Provenance: each value below was estimated by a machine-learned model emulating the named method, and none was calculated or measured. Some random noise has been added.

ML-estimated HSE06 puts the interstitial detachment energy (cost of moving the added interstitial far from the cluster, all species neutral) for Ru at an interstitial site bound to a complex of one vacancy and two Te on adjoining lattice sites in Si at 2.5 eV.
If ML-estimated HSE06 is used for an interstitial S atom held at the As2V complex in Ge, the resulting interstitial detachment energy (cost of moving the added interstitial far from the cluster, all species neutral) is about 2.6 eV.
Question: For the Cu_i defect at the buried interface of GdSi-covered Si(110) (remark: an idealized interface), what is the segregation energy (minimum dopant energy over interface sites minus its energy within the semiconductor) in ML-estimated r2SCAN? Answer: -1.6 eV.
Modelling an interstitial Zn atom located at the SiGe(001)/Cr boundary (remark: an idealized interface) with ML-estimated r2SCAN, one finds that the bulk-to-interface segregation energy is about -2.3 eV.
Density functional theory with ML-estimated r2SCAN puts the segregation energy for AuCu3 (relaxed from COD 9013496) on Si(001) with a single Zn atom replacing Si at the interface (remark: an idealized interface) at about -1.4 eV.
